Rough figures, taken from calculations and perturbed at random.

Based on approximate r²SCAN with HSE06 band edges, the electron injection barrier for a CuS₂/GaN(0001) stack (remark: this method failed its lab check) is estimated at about 0.77 eV.
Within the approximate HSE06 hybrid DFT approximation, the binding energy Eb for Fermi energy at the conduction band edge (energy cost of separating the pair) for a fluorine interstitial neighboring a bismuth substitutional in diamond cubic Si takes the value about 0.65 eV.
For hydrogen interstitial migration in hexagonal WS₂ (P6₃/mmc, No. 194, bulk 2H, 1+ charge state), the Em in the (0 0 1) plane at the approximate HSE06 hybrid DFT level of theory is 0.01 eV.
At the approximate r²SCAN with HSE06 band edges level, the hole injection barrier for a Ti₂AlC/BAs(110) stack (remark: this method failed a lab check: a barrier's change between two contacts on one III–V crystal; this method failed a lab check: a barrier's change between two nitrides or other such compounds on Si or Ge) is 0.78 eV.
The approximate r2SCAN meta-GGA functional places the Em in the (0 0 1) plane for bromine interstitial migration in tetragonal TiO₂ (I4₁/amd, No. 141, anatase, 1- charge state) at 0.8 eV.
In the approximate r²SCAN+rVV10 with HSE06 band edges description of a tetragonal ZrO₂(001)/Cu₂ZnGeS₄(001) heterostructure, the conduction band offset Ec(ZrO₂) − Ec(Cu₂ZnGeS₄) is about 0.44 eV.
Entry for amorphous Ta0.9Sn0.1O2.45 on 4H-SiC (remark: a learned potential made the glass; this method failed a lab check: barrier for electrons): approximate r²SCAN with hybrid band edges conduction band offset Ec(Ta₀.₉Sn₀.₁O₂.₄₅) − Ec(4H-SiC) = 0.98 eV.
In approximate LDA (VASP, on a learned potential's structure), the mean segregation energy ΔE_seg per point defect associated with a Mo Σ3(111) grain boundary with a vacancy at the loose site is -2.4 eV.
The valence band offset Ev(In₂Se₃-oct) − Ev(MoSe₂) for a MoSe₂/In2Se3-oct heterobilayer (remark: this method failed a lab check: barrier for holes), according to approximate r²SCAN+rVV10 with HSE06 band edges, is about -0.97 eV.
The entry for tellurium on the arsenic site neighboring silicon on the aluminum site in B3 AlAs records the approximate HSE06 hybrid DFT binding energy Eb for neutral pair from neutral constituents (energy cost of separating the pair) as about 1.19 eV.
The approximate PBE0 result for the trap level Et − Ev (−1/−3) of C on O's site next to interstitial F in monoclinic HfO2 (P21/c) (remark: the host may rearrange around C_O–F_i(-1); C_O–F_i can rearrange into a lower defect) is 4.03 eV.
Note on interstitial carbon neighboring an aluminum substitutional in diamond (C): binding energy Eb for Al_C′ + Cᵢ× ⇌ (Al_C–Cᵢ)′ (energy cost of separating the pair) with approximate r2SCAN meta-GGA is 1.4 eV.
Approximate HSE06 hybrid DFT predicts the binding energy Eb for Hf_In• + Sn_In• ⇌ (Hf_In–Sn_In)•• (energy cost of separating the pair) for tin on the indium site neighboring hafnium on the indium site in c-In₂O₃ to be -0.51 eV.
Question: For the chlorine interstitial defect at the interface formed by Si₀.₅Ge₀.₅ on the (001) face of germanium (1.55 × 10¹⁴ atoms per square centimeter) (remark: the alloy is an ordered stand-in), what is the interfacial segregation energy (Ge bulk reference) in approximate HSE06 hybrid DFT? Answer: -0.16 eV.
